Estimated by a model fitted to DFT

1. Ce(001) in contact with BaSO4(100): ML-r2SCAN+rVV10 (remark: this method failed a lab check: a work of adhesion's change between two substrates) interfacial work of separation 0.89 J m⁻²
2. W(100) [Pm-3n] on top of cubic ScPt3(100): ML-r2SCAN+rVV10 interfacial work of separation 5.22 J m⁻²
3. monoclinic TiO(20-1) on top of cubic LaCd(110): ML-r2SCAN+rVV10 interfacial work of separation 1.75 J m⁻²
4. tetragonal ZnF2(100) on top of tetragonal PrOI(001): ML-r2SCAN+rVV10 interfacial work of separation 0.27 J m⁻²
5. cubic RbCl(100) on top of monoclinic TaON(11-1): ML-r2SCAN+rVV10 interfacial work of separation 0.44 J m⁻²
6. RuAl(110) in contact with PdCoO2(01−11): ML-r2SCAN+rVV10 (remark: this method has passed no lab check, and failed one on pairs that react) interfacial work of separation 2.95 J m⁻²
7. hexagonal NbN(10-11) on top of monoclinic Pt3Si(10-1): ML-r2SCAN+rVV10 interfacial work of separation 4.18 J m⁻²
8. Fm-3m CoSi2(111) on Pnma BaBr2(001): ML-r2SCAN+rVV10 (remark: this method failed a lab check: work of separation) interfacial work of separation 0.47 J m⁻²
9. cubic SrTl(111) on top of cubic NbN(100): ML-r2SCAN+rVV10 interfacial work of separation 1.22 J m⁻²
10. hexagonal Mg(10-10) on top of cubic LaZn(100): ML-r2SCAN+rVV10 interfacial work of separation 1.81 J m⁻²
11. orthorhombic W2C(010) on top of orthorhombic CuTe(001): ML-r2SCAN+rVV10 interfacial work of separation 1.64 J m⁻²
12. I4/mcm Ir3Si(101) on Pn-3m SiC2N4(111): ML-r2SCAN+rVV10 (remark: this method failed a lab check: work of separation) interfacial work of separation 1.41 J m⁻²